Estimated by a model fitted to DFT

surrogate DFT-HSE06 predicts that a complex of a Sc atom occupying a Hf lattice site and a Na atom occupying a Hf lattice site in ordered Hf0.5Zr0.5O2 in Pc, monoclinic (chemically ordered alloy) has a binding energy (positive if they attract) (Na_Hf(-1) + Sc_Hf(-1) → Na_Hf–Sc_Hf(-2)) of 0.24 eV. surrogate DFT-HSE06 predicts that Al on Cu's site next to Al on Cu's site in Cu2O in Pn-3m has a binding energy (positive if they attract) (between neutral defects) of 0.02 eV. surrogate DFT-HSE06 gives a complex of a Sc atom occupying a Zn lattice site and an O-on-Zn antisite defect in wurtzite OZn a binding energy (positive if they attract) (Fermi level at mid-gap) of 0.67 eV. estimated DFT-HSE06 predicts that a complex of C at an interstitial site and a Sr atom occupying a La lattice site in hexagonal La2O3 in P-3m1, trigonal has a binding energy (positive if they attract) (Sr_La(-1) + C_i(+2) → Sr_La–C_i(+1)) of 0.62 eV. ML-estimated DFT-HSE06 predicts that interstitial F next to interstitial Na in diamond cubic Si in Fd-3m has a binding energy (positive if they attract) (between neutral defects) of 1.5 eV. ML-DFT-HSE06 predicts that Li on Ga's site next to Te on O's site in beta-Ga2O3 in C2/m has a binding energy (positive if they attract) (Li_Ga(-2) + Te_O(+2) → Li_Ga–Te_O(0)) of 2.89 eV. ML-estimated DFT-HSE06 predicts that As on Ge's site next to Te on Ge's site in diamond-cubic Ge in Fd-3m has a binding energy (positive if they attract) (Fermi level at the valence band's top) of -0.86 eV. estimated DFT-HSE06 predicts that a complex of a Zr atom occupying a B lattice site and a Si atom occupying a B lattice site in BN in F-43m, cubic has a binding energy (positive if they attract) (Si_B(0) + Zr_B(-1) → Si_B–Zr_B(-1)) of 1.62 eV. ML-DFT-HSE06 predicts that a complex of a vanadium atom occupying a Ge lattice site and a Ga atom occupying a Si lattice site in zinc-blende Si0.5Ge0.5 in F-43m, cubic (chemically ordered alloy) has a binding energy (positive if they attract) (between neutral defects) of 1.64 eV. ML-estimated DFT-HSE06 gives a complex of a La atom occupying a Sr lattice site and a Cl atom occupying an O lattice site in antiferrodistortive O3SrTi a binding energy (positive if they attract) (between neutral defects) of -0.23 eV. ML-DFT-HSE06 predicts that a complex of Cu at an interstitial site and Be at an interstitial site in 4H-CSi in P6_3mc, hexagonal has a binding energy (positive if they attract) (Be_i(0) + Cu_i(+1) → Be_i–Cu_i(+1)) of 0.93 eV. surrogate DFT-HSE06 gives a complex of N at an interstitial site and an O vacancy in monoclinic HfO2 in P2_1/c, monoclinic a binding energy (positive if they attract) (Fermi level at the conduction band's bottom) of 0.59 eV. surrogate DFT-HSE06 predicts that a complex of Mn at an interstitial site and an As atom occupying a Sn lattice site in cassiterite (O2Sn) has a binding energy (positive if they attract) (As_Sn(+1) + Mn_i(+4) → As_Sn–Mn_i(+5)) of -0.94 eV. ML-DFT-HSE06 predicts that a complex of a Zr atom occupying an Y lattice site and a Li atom occupying an Y lattice site in bixbyite O3Y2 has a binding energy (positive if they attract) (between neutral defects) of 4.48 eV. surrogate DFT-HSE06 gives a complex of a La atom occupying a Ga lattice site and an Ag atom occupying a Ga lattice site in wurtzite GaN in P6_3mc, hexagonal a binding energy (positive if they attract) (Ag_Ga(-1) + La_Ga(0) → Ag_Ga–La_Ga(-1)) of 0.22 eV. ML-estimated DFT-HSE06 gives Al on Si's site next to Nb on Si's site in beta-Si3N4 in P63/m a binding energy (positive if they attract) (Fermi level at the conduction band's bottom) of -0.66 eV.